Rough figures, taken from calculations and perturbed at random.

In the approximate HSE06+SOC description of the Zn0.25Mg0.75S0.625Te0.375/magnesium selenide heterojunction, (001) orientation, at the in-plane lattice constant of MgSe, the CBO (MgSe relative to Zn0.25Mg0.75S0.625Te0.375) is about -0.17 eV.
If approximate HSE06+SOC is used for the AlxGa1−xN (x = 0.3125)/gallium nitride heterojunction, (10−10) orientation, at the in-plane lattice constant of GaN, the resulting CBO (GaN relative to Al0.3125Ga0.6875N) is about -0.24 eV.
Here the CBO (PbTiO3 relative to SrSn0.75Ti0.25O3) for SrSn0.75Ti0.25O3/PbTiO3 on PbTiO3(001) (remark: this method failed a lab check: barrier for electrons) is given by approximate dielectric-dependent hybrid+SOC as -1.3 eV.
The table lists the approximate HSE06+SOC CBO (ZnSe relative to Si0.125Ge0.875) for the Si1−xGex (x = 0.875)/zinc selenide heterojunction, (110) orientation, at the in-plane lattice constant of Ge (remark: this method failed a lab check: barrier for electrons) as about 0.27 eV.
Note on the AlxGa1−xSb (x = 0.375)/InxGa1−xAs (x = 0.75) heterojunction, (001) orientation, at the in-plane lattice constant of In0.6875Ga0.3125As: CBO (In0.75Ga0.25As relative to Al0.375Ga0.625Sb) with approximate HSE06+SOC is -0.78 eV.
Approximate dielectric-dependent hybrid+SOC puts the CBO (KTa0.75Nb0.25O3 relative to CaHfO3) for the calcium hafnate/KTaxNb1−xO3 (x = 0.75) heterojunction, (001) orientation, at the in-plane lattice constant of SrTiO3 (remark: this method failed a lab check: barrier for electrons) at -2.9 eV.
Next is the InxAl1−xN (x = 0.25)/AlxGa1−xN (x = 0.3125) heterojunction, (0001) orientation, at the in-plane lattice constant of In0.0625Ga0.9375N, where approximate HSE06+SOC puts the CBO (Al0.3125Ga0.6875N relative to In0.25Al0.75N) at 0.0 eV.
